Machine-learning estimates for real and hypothetical materials (not simulated directly).

crystal	method	remark	n-type Schottky barrier height [eV]
InAs(001) covered by ZrSb	ML-r²SCAN with HSE06 band edges	this method failed a lab check	-0.5
AlSb(001) covered by HfNi2Ga	ML-r²SCAN with HSE06 band edges	this method failed a lab check	0.9
AlN(10-10) covered by PtBi2	ML-r²SCAN with HSE06 band edges	this method failed a lab check	3.0
Ru2B3 on Ge(001)	ML-r²SCAN with HSE06 band edges	this method failed a lab check	0.6
GaN(10-10) covered by HfSn	ML-r²SCAN with HSE06 band edges	this method failed a lab check	0.5
O-terminated diamond(110) covered by LaZn4	ML-r²SCAN with HSE06 band edges	this method failed a lab check	3.6
InP(001) covered by V3Pt	ML-r²SCAN with HSE06 band edges	this method failed a lab check	0.4
4H-SiC(000-1) covered by Sr5Si3	ML-r²SCAN with HSE06 band edges	this method failed a lab check	2.4
WIr3 on O-terminated diamond(001)	ML-r²SCAN with HSE06 band edges	this method failed a lab check	3.3
H-terminated diamond(111) covered by ScIr	ML-r²SCAN with HSE06 band edges	this method failed a lab check	4.4
ZnO(10-10) covered by VSb2	ML-r²SCAN with HSE06 band edges	this method failed a lab check	-0.1
Pt3Ga on InAlAs2(001)	ML-r²SCAN with HSE06 band edges	this method failed a lab check	0.7
β-Ga2O3(-201) covered by Zr3Au	ML-r²SCAN with HSE06 band edges	this method failed a lab check	-0.3
H-terminated diamond(111) covered by Os	ML-r²SCAN with HSE06 band edges	this method failed a lab check	4.8
InGaP2(001) covered by Nb3Rh	ML-r²SCAN with HSE06 band edges	this method failed a lab check	0.8
Hf5Si3 on Si(111), with segregated Cl	ML-r²SCAN with HSE06 band edges	this method failed a lab check	0.4
Ge(001) covered by WC	ML-r²SCAN with HSE06 band edges	this method failed a lab check	0.6
GaN(0001) covered by ScPt	ML-r²SCAN with HSE06 band edges	this method failed a lab check	1.0
F-terminated diamond(110) covered by VPd2	ML-r²SCAN with HSE06 band edges	this method failed a lab check	0.8
6H-SiC(0001) covered by YGe	ML-r²SCAN with HSE06 band edges	this method failed a lab check	0.9
AlGaAs2(001) covered by PtIn2	ML-r²SCAN with HSE06 band edges	this method failed a lab check	1.1
4H-SiC(000-1) covered by TiNi2Ga	ML-r²SCAN with HSE06 band edges	this method failed a lab check	1.2
4H-SiC(000-1) covered by VGe2	ML-r²SCAN with HSE06 band edges	this method failed a lab check	1.8
6H-SiC(000-1) covered by Hf2Cu	ML-r²SCAN with HSE06 band edges	this method failed a lab check	0.8
Lu5Si3 on Si(111), with segregated Cl	ML-r²SCAN with HSE06 band edges	this method failed a lab check	0.3
Si(111) covered by ZrW2	ML-r²SCAN with HSE06 band edges	this method failed a lab check	0.3
Pt3In on CdS(0001)	ML-r²SCAN with HSE06 band edges	this method failed a lab check	0.5
GaN(10-10) covered by CuSe2	ML-r²SCAN with HSE06 band edges	this method failed a lab check	1.3
4H-SiC(0001) covered by AuZn	ML-r²SCAN with HSE06 band edges	this method failed a lab check	1.6
AlN(000-1) covered by ScNiSi	ML-r²SCAN with HSE06 band edges	this method failed a lab check	2.1
CuS on GaAs(001)	ML-r²SCAN with HSE06 band edges	this method failed a lab check	0.8
NbCr2 on GaN(10-10)	ML-r²SCAN with HSE06 band edges	this method failed a lab check	0.7